Calculated results with some random noise added

approximate HSE06 run on h-boron nitride in P63/mmc, #194, C–C complex (C_B–C_N) finished: association energy ((C_B-C_N)^× formed from C_B^• + C_N′, energy cost of separating the pair) = 2.85 eV